Estimated by a model fitted to DFT

* baddeleyite-type hafnium(IV) oxide, C-for-O substitution neighboring a Cu-for-Hf substitution (C_O–Cu_Hf): ML-HSE06 (remark: shallow levels aren't counted) transition level above valence band (-3/-4) 4.17 eV
* rhombohedral lanthanum aluminium oxide in R-3c, Ge-for-La substitution neighboring a Na-for-Al substitution (Ge_La–Na_Al): estimated HSE06 (remark: shallow levels aren't counted) transition level above valence band (0/-1) 0.99 eV
* Si2N2O in Cmc21, F on O's site next to S on N's site: ML-HSE06 (remark: shallow levels aren't counted) transition level above valence band (+2/0) 2.92 eV
* 3C-gallium monophosphide, Mg-for-Ga substitution neighboring a Ga vacancy (Mg_Ga–V_Ga): ML-estimated HSE06 (remark: shallow levels aren't counted) transition level below conduction band (0/-1) 1.48 eV